Q: What does ML-r2SCAN+rVV10 give for the ML molybdenum diselenide/1T-TaS₂ interface?
A: The work of separation without relaxation is 0.34 J m-2.

Task: estimate the ML-r2SCAN+rVV10 result for monolayer HfS2 on Sn(100).
Answer: work of separation without relaxation 0.40 J m-2

Task: estimate the ML-r2SCAN+rVV10 result for monolayer BiOI on Sb(01-12).
Answer: work of separation without relaxation 0.27 J m-2

Q: What does ML-r2SCAN+rVV10 give for the ML h-BN/vanadium nitride (100) interface?
A: The work of separation without relaxation is 0.41 J m-2.

Q: What does ML-r2SCAN+rVV10 give for the ML bismuth oxybromide/nickel(111) interface?
A: The work of separation without relaxation is 0.53 J m-2.

Task: estimate the ML-r2SCAN+rVV10 result for the ML palladium disulfide/cobalt(101̄0) interface.
Answer: work of separation without relaxation 2.86 J m-2

Task: estimate the ML-r2SCAN+rVV10 result for the ML bismuth selenide/niobium nitride (100) interface.
Answer: work of separation without relaxation 1.55 J m-2

Task: estimate the ML-r2SCAN+rVV10 result for the ML bismuth oxychloride/zirconium silicon sulfide interface.
Answer: work of separation without relaxation 0.23 J m-2

Task: estimate the ML-r2SCAN+rVV10 result for the ML gallium selenide/hafnium(0001) interface.
Answer: work of separation without relaxation 4.26 J m-2

Task: estimate the ML-r2SCAN+rVV10 result for monolayer GaSe on NiSi2(111).
Answer: work of separation without relaxation 0.32 J m-2

Task: estimate the ML-r2SCAN+rVV10 result for the ML zirconium diselenide/osmium(0001) interface.
Answer: work of separation without relaxation 1.47 J m-2

Q: What does ML-r2SCAN+rVV10 give for monolayer ZrNCl on RhTe2?
A: The work of separation without relaxation is 0.22 J m-2.

Task: estimate the ML-r2SCAN+rVV10 result for the ML phosphorene/molybdenum(111) interface.
Answer: work of separation without relaxation 5.60 J m-2

Task: estimate the ML-r2SCAN+rVV10 result for the ML tungsten disulfide/molybdenum(100) interface.
Answer: work of separation without relaxation 1.90 J m-2

Task: estimate the ML-r2SCAN+rVV10 result for monolayer BiOCl on graphite.
Answer: work of separation without relaxation 0.25 J m-2

Task: estimate the ML-r2SCAN+rVV10 result for the ML platinum ditelluride/tungsten(100) interface.
Answer: work of separation without relaxation 3.24 J m-2